Estimates only: a machine-learned model predicted what each named method would give, and no value below is a calculation or measurement. Some random noise has been added.

Property: defect-pair binding energy (all species neutral, positive for attraction); system: As occupying one O site with the Na interstitial as its nearest neighbour in α-quartz SiO2; ML-predicted HSE06 value: 4.1 eV.
For monolayer MoS2 containing La substituting for Mo and substitutional Sb on the S site as nearest neighbours, the binding energy (drop in energy from two distant neutral defects to one neutral pair) at the ML-predicted HSE06 level of theory is about 0.2 eV.
For the Na_i defect captured by a single Ga vacancy in In0.5Ga0.5As, with In and Ga in alternate (001) planes (the real alloy is mostly random), we find the ML-predicted HSE06 binding energy (drop in energy from two distant neutral defects to one neutral pair) to be 1.9 eV.
Modelling the Pd_i defect and C at an interstitial site on neighbouring sites in monoclinic HfO2 with ML-predicted HSE06, one finds that the pairing energy (isolated neutral defects minus neutral pair, positive if bound) is 2.6 eV.
Property: pair binding energy; system: the nearest-neighbour configuration of H occupying one As site and Ti at an interstitial site in GaAs (F-43m) (remark: all defects neutral); ML-predicted HSE06 value: 2.4 eV.
With ML-predicted HSE06, the neutral-pair binding energy for the 1NN complex of the Sb_In substitutional defect with substitutional vanadium on the Ga site in InGaZnO4 (P2/m) is -0.1 eV.
This section concerns a pair of adjacent defects in zinc-blende ZnTe comprising Hf on the Zn sublattice and interstitial Ti, whose pairing energy (isolated neutral defects minus neutral pair, positive if bound) in ML-predicted HSE06 is 1.23 eV.
Question: For a single B vacancy as a nearest neighbour of Sc at a site normally held by B in cubic BN, what is the complex binding energy (sum of the two neutral formation energies minus that of the neutral pair) in ML-predicted HSE06? Answer: 1.9 eV.
Within the ML-predicted HSE06 approximation, the neutral binding energy (referenced to the two isolated neutral defects, positive if pairing is favoured) for the first-neighbour pair formed by substitutional Cu on the B site and the Ta interstitial in BAs takes the value 2.5 eV.
